{"compound": "La3Se4 on AlGaN2(0001)", "method": "ML-r2SCAN with HSE06 band edges", "remark": "this method failed a lab check", "φBn [eV]": 0.51}
{"compound": "La₃MnGaS₇", "space_group": "No. 173", "method": "ML-HSEsol", "static dielectric constant κ": 17.5}
{"compound": "La₂Rh₂Ni₁₅", "space_group": "No. 166", "system": "(101̄1) face", "method": "an ML model of the study of adsorption in HSE06 (starting from r2SCAN+rVV10's structures)", "ΔE_O* (HSE06) [eV]": -0.74}
{"compound": "amorphous Sc58Se17Al16Y9 oxide", "method": "ML-r2SCAN", "remark": "a learned potential made the glass", "ΔEf [eV atom⁻¹]": -3.16}
{"compound": "VRe4N3", "space_group": "P63/mmc", "system": "neutral N vacancy, N-rich", "method": "ML-r2SCAN", "formation energy [eV]": 1.26}
{"compound": "Ca(001)/β-gallia-type Al₂O₃(100) stack", "method": "ML-r2SCAN+rVV10 with HSE06 band edges", "φBn [eV]": 1.11}
{"compound": "ScV2GaW2O14", "space_group": "P-4", "method": "ML-r2SCAN+rVV10", "estimated band gap Eg [eV]": 2.99}
{"compound": "Ga₀.₆₂₅In₀.₃₇₅As–In₀.₃₁₂₅Al₀.₂₅Ga₀.₄₃₇₅As heterointerface on AlP(001)", "method": "ML-HSE06 with spin–orbit coupling", "remark": "this method failed a lab check", "valence band offset ΔEv (positive if lower in the second layer) [eV]": 0.17}